crystal	theory	remark	valence offset (film less substrate) [eV]
SrY₂O₄(001)/ZnP₂(001) heterojunction	ML-r2SCAN+rVV10 with HSE06 band edges	-	-2.2
Zn₂SnO₄(101) [spinel (111)]/Na₂HgO₂(001) heterojunction, lattice match 2	ML-r2SCAN+rVV10 with HSE06 band edges	-	-0.2
CsICl₂(112̄0)/BAs(110) heterojunction	ML-r2SCAN+rVV10 with HSE06 band edges	-	-1.1
ZrSiO₄(100)/ScCl₃(0001) heterojunction	ML-r2SCAN+rVV10 with HSE06 band edges	-	-0.1
monoclinic HfO₂(111̄)/4H SiC(112̄0) heterojunction	ML-r2SCAN+rVV10 with HSE06 band edges	-	-2.3
ZnSb(100)/ZnGa₂O₄(110) heterojunction	ML-r2SCAN+rVV10 with HSE06 band edges	-	3.6
P2/c MgWO4(010) on F-43m ErNiSb(100)	ML-r2SCAN+rVV10 with HSE06 band edges	4f levels left out	-4.4
rhombohedral MoS₂(0001)/rhombohedral Ga₂O₃(011̄2) heterojunction, lattice match 2	ML-r2SCAN+rVV10 with HSE06 band edges	-	2.3
P63/mmc LaSeF(0001) on P42/mnm SnO2(100)	ML-r2SCAN+rVV10 with HSE06 band edges	-	2.6
SrSe(100)/SiO₂(100) (I4̄2d) heterojunction	ML-r2SCAN+rVV10 with HSE06 band edges	-	3.4
CdO(100)/La₂Hf₂O₇(110) heterojunction	ML-r2SCAN+rVV10 with HSE06 band edges	-	0.6
Ag₂GeO₃(001)/LaGaO₃(110) heterojunction	ML-r2SCAN+rVV10 with HSE06 band edges	-	1.0
ScN(100)/Si₂N₂O(110) heterojunction	ML-r2SCAN+rVV10 with HSE06 band edges	-	1.6
ThNiSn(110)/Bi₂Ti₄O₁₁(201) heterojunction	ML-r2SCAN+rVV10 with HSE06 band edges	-	3.0
Ba₃V₂O₈(011̄2)/BP(100) heterojunction, lattice match 4	ML-r2SCAN+rVV10 with HSE06 band edges	-	-3.4
Pnma Sr2Sn(001) on P42/mnm MgTa2O6(100)	ML-r2SCAN+rVV10 with HSE06 band edges	-	4.3